All values below are estimates from a machine-learned model of what the named method would give, not calculations or measurements. Some random noise has been added.

The ML-r2SCAN data give the bulk-to-interface transfer energy (dopant energy at the best interface site minus that in the semiconductor) for an interface between LaH2 and Si(111) containing a single Ru interstitial (remark: an idealized interface) as about -1.21 eV.
Note on interstitial F at an interface site in the TiGe2/Si(111) stack (remark: an idealized interface): segregation energy per atom (most stable interface position minus a position inside the semiconductor) with ML-r2SCAN is about -1.1 eV.
What does ML-r2SCAN give for the bulk-to-interface transfer energy (dopant energy at the best interface site minus that in the semiconductor) of a single Zn interstitial at an interface site in the Ti3Sb/Si(001) stack (remark: an idealized interface)? -1.6 eV.
Applied to interstitial Fe placed at the ScPd3-on-Si(001) interface (remark: an idealized interface), ML-r2SCAN gives the interfacial segregation energy (energy at the preferred interface site, taking the semiconductor interior as zero) as -2.6 eV.
ML-r2SCAN predicts the interfacial dopant segregation energy for the Na_i defect at an interface site in the Co/SiGe(110) stack (remark: an idealized interface) to be -0.8 eV.
Within the ML-r2SCAN approximation, the interface segregation energy for one Ru atom in an interstitial position located at the Si(110)/VGe2 boundary (remark: an idealized interface) takes the value -1.5 eV.
The ML-r2SCAN functional places the segregation energy (best interface site versus semiconductor bulk, negative values favour pile-up) for the YGa6/SiGe(110) interface with one S atom in an interstitial position (remark: an idealized interface) at -3.49 eV.
With ML-r2SCAN, the best-site segregation energy (interface minus semiconductor interior) for the Y2In (relaxed from COD 1539401)/Si(111) heterointerface hosting interstitial Pt (remark: an idealized interface) is about -3.45 eV.
In the case of one Ru atom in an interstitial position at the interface between YSe and Si(001) (remark: an idealized interface), the energy of segregation (dopant at the optimal interface site minus dopant in the semiconductor) from ML-r2SCAN is -1.83 eV.
The ML-r2SCAN prediction for the segregation energy (best interface site versus semiconductor bulk, negative values favour pile-up) of an interstitial C atom located at the Si(001)/Y2Au boundary (remark: an idealized interface) is about -2.6 eV.
In the case of B on the Si sublattice where NbPtSi meets Si(001) (remark: an idealized interface), the segregation energy (energy change on moving the dopant from inside the semiconductor to its most stable interface site) from ML-r2SCAN is -0.2 eV.
For reference, the ML-r2SCAN solute segregation energy (energy with the dopant at its preferred interface site less that with it in the semiconductor) for an extra Ru atom between lattice sites sitting between the amorphous Sc0.6La0.4O1.5 film and the Si(001) surface (remark: an idealized interface; a learned potential made the glass) is 0.1 eV.
When the Be-on-Si substitution at the junction of amorphous La0.9Ga0.1O1.5 and SiGe(001) (remark: an idealized interface; a learned potential made the glass) is treated with ML-r2SCAN, the dopant segregation energy is -0.2 eV.
